Estimates for ideal, clean interfaces

## Fm-3m YP(100) on Fm-3m Pt(111)
surrogate r²SCAN+rVV10 results
interface separation energy: 2.8 J m⁻²

## TmIn3(110) (Pm-3m) on La(111) (Fm-3m)
surrogate r²SCAN+rVV10 results
interface separation energy: 2.2 J m⁻²

## Nb3Sn(100) (Pm-3n) on PtIn2(111) (Fm-3m)
surrogate r²SCAN+rVV10 results
interface separation energy: 2.6 J m⁻²

## Cmmm CdUO4(010) on Pmn21 AgCd2GaS4(100)
surrogate r²SCAN+rVV10 results
interface separation energy: 0.7 J m⁻²

## SrNiF6(10-10) (R-3m) on CaMoO4(112) (I41/a)
surrogate r²SCAN+rVV10 results
interface separation energy: 0.7 J m⁻²

## CoSn(10-10) (P6/mmm) on Si(111) (Fd-3m)
surrogate r²SCAN+rVV10 results
remark: this method failed a lab check: work of separation
interface separation energy: 2.7 J m⁻²

## Nb(110) (Im-3m) on RuAl2(001) (Fddd)
surrogate r²SCAN+rVV10 results
remark: this method failed a lab check: work of separation
interface separation energy: 3.9 J m⁻²

## PdCu3(110) (Pm-3m) on BaTiO3(100) (P4mm)
surrogate r²SCAN+rVV10 results
remark: this method failed a lab check: work of separation
interface separation energy: 1.6 J m⁻²

## Fe(110) (Im-3m) on CoSn2(100) (I4/mcm)
surrogate r²SCAN+rVV10 results
interface separation energy: 2.4 J m⁻²

## RbTbSe2(10-11) (R-3m) on GaN(10-10) (P63mc)
surrogate r²SCAN+rVV10 results
interface separation energy: 0.6 J m⁻²

## I-4 Ti3Ge(101) on Pna21 CdP2(110)
surrogate r²SCAN+rVV10 results
remark: this method failed a lab check: work of separation
interface separation energy: 2.5 J m⁻²

## Pn-3m SiC2N4(100) on Fm-3m K2O(110)
surrogate r²SCAN+rVV10 results
interface separation energy: 1.1 J m⁻²